Surrogate-model predictions

With estimated r²SCAN+rVV10, we obtain for P63/mmc V2AlC(0001) on P63/mmc Hf(0001) an interfacial work of separation of 4.76 J/m2.
With estimated r²SCAN+rVV10, we obtain for P63/mmc Mo2GaC(0001) on Cmcm CaTi2O4(010) an interfacial work of separation of 3.72 J/m2.
Calculations on Y5Ge3(0001) (P6_3/mcm) on SrF2(111) (Fm-3m) with estimated r²SCAN+rVV10 (remark: this method failed a lab check: work of separation) yield an interfacial work of separation of 0.87 J/m2.
With estimated r²SCAN+rVV10, we obtain for SrMg2Bi2(0001) (P-3m1) on Na2S(111) (Fm-3m) an interfacial work of separation of 1.04 J/m2.
With estimated r²SCAN+rVV10, we obtain for P41212 TeO2(101) on F-43m GaN(110) an interfacial work of separation of 1.17 J/m2.
With estimated r²SCAN+rVV10, we obtain for Ca3GeO(110) (Imma) on Cs2TeBr6(111) (Fm-3m) an interfacial work of separation of 1.52 J/m2.
With estimated r²SCAN+rVV10, we obtain for Pnnm CrB4(101) on Fddd Sc2S3(001) (remark: this method failed a lab check: work of separation) an interfacial work of separation of 1.25 J/m2.
Calculations on Co2AlSi2(01-11) (P-3m1) on NaHoS2(0001) (R-3m) with estimated r²SCAN+rVV10 (remark: this method failed a lab check: work of separation) yield an interfacial work of separation of 0.38 J/m2.
Calculations on Zr5Al3C(0001) (P6_3/mcm) on CaMg2Bi2(0001) (P-3m1) with estimated r²SCAN+rVV10 (remark: this method failed a lab check: work of separation) yield an interfacial work of separation of 2.46 J/m2.
With estimated r²SCAN+rVV10, we obtain for ScB12(111) (Fm-3m) on Tc(10-10) (P6_3/mmc) an interfacial work of separation of 5.86 J/m2.
Calculations on FeAl6(001) (Cmcm) on Hf3AlN(001) (Cmcm) with estimated r²SCAN+rVV10 yield an interfacial work of separation of 3.02 J/m2.
With estimated r²SCAN+rVV10, we obtain for Si-terminated 312 MAX-type Ti3SiC2(0001) covered by La(001) (remark: this method has passed no lab check, and failed one on pairs that react) an interfacial work of separation of 3.13 J/m2.
Calculations on MnPt(101) (P4/mmm) on YSe(100) (Fm-3m) with estimated r²SCAN+rVV10 yield an interfacial work of separation of 1.93 J/m2.
Calculations on IrGe(101) (Pnma) on Ba2ZnN2(101) (I4/mmm) with estimated r²SCAN+rVV10 (remark: this method failed a lab check: work of separation) yield an interfacial work of separation of 0.92 J/m2.
With estimated r²SCAN+rVV10, we obtain for F-43m AlP(111)A on Amm2 KNbO3(100) an interfacial work of separation of 0.57 J/m2.
Calculations on BaNbO3(100) (Pm-3m) on TiAl(101) (P4/mmm) with estimated r²SCAN+rVV10 yield an interfacial work of separation of 2.24 J/m2.
Calculations on Pnma ZrGe(001) on P63/mcm Sc5Ge3(0001) with estimated r²SCAN+rVV10 yield an interfacial work of separation of 2.47 J/m2.
Calculations on Ti(0001) on YB2(10−11) (aluminium diboride structure) with estimated r²SCAN+rVV10 (remark: this method has passed no lab check, and failed one on pairs that react) yield an interfacial work of separation of 3.48 J/m2.
Calculations on Ba4As2O(001) (I4/mmm) on Gd2Ti2O7(100) (Fd-3m) with estimated r²SCAN+rVV10 yield an interfacial work of separation of 1.18 J/m2.
With estimated r²SCAN+rVV10, we obtain for TaRu(110) (P4/mmm) on ScS(100) (Fm-3m) an interfacial work of separation of 2.15 J/m2.
With estimated r²SCAN+rVV10, we obtain for SrPd2(111) (Fd-3m) on SiO2(101) (P4_12_12) (remark: this method failed a lab check: work of separation) an interfacial work of separation of 2.55 J/m2.
Calculations on Cmcm TiSi2(010) on Pm-3m Cu3Au(110) with estimated r²SCAN+rVV10 yield an interfacial work of separation of 3.57 J/m2.
With estimated r²SCAN+rVV10, we obtain for P6422 TaSi2(0001) on R-3m LiPb(10-11) an interfacial work of separation of 1.74 J/m2.
With estimated r²SCAN+rVV10, we obtain for CrB-type YSi(010) covered by Cr(110) (remark: this method has passed no lab check, and failed one on pairs that react) an interfacial work of separation of 2.5 J/m2.